Estimates, from a fitted model

# ML-estimated band gap [electron-volts]; ML-estimated volume per atom [Å³]; ML-estimated temperature of fusion [K]
CaCd2P1.8As0.2: 1.44 22.4 1400
Y2MnGe2S6O (P-421m): 2.45 20.6 1300
Ca2PO3Br0.8Cl0.2: 5.58 16.56 1600
MgBi0.04As1.96O6: 4.63 10.00 1300
cesium lithium tungsten oxide CsLi0.4W1.6O6: 3.63 15.67 1100
EuErP2O8: 3.71 11.95 1700
CdO0.95F0.05 (Fm-3m): 2.62 13.10 1600
Pb0.96Ge0.04Se: 0.23 28.6 1300
K2Ir4Se4O19: 2.16 14.52 990
Ca2AlFePO3: 0.82 13.15 1900
K2Ga2SbTl3S7: 2.28 27.0 880
Cs2CuBr2Cl2 (Cmce): 1.89 33.6 670
Ca4PdSe6: 1.23 24.4 1400
magnesium manganese chromium oxide Mg0.08Mn0.92Cr2O4: 2.78 10.70 2300
lead niobium oxide Pb6Nb5O16 (Cmce): 2.84 13.99 1400
barium lanthanum tin sulfide Ba0.9973La0.0027SnS3 (Pm-3m): 1.57 24.5 1400
BeCu2GeTe4: 0.86 25.1 1100
Lu10S14O: 2.97 22.0 1900
LaAsPd2I4: 1.40 30.8 950
H2SeSN4: 3.22 13.45 350
Co(BrO3)2: 3.73 14.70 580
zinc mercury selenide Zn0.92Hg0.08Se: 2.10 23.1 1600
In3AgAs2Se2 (P-4m2): 0.50 27.4 1200
lutetium tin sulfide LuSnS14 (Imma): 2.15 26.2 640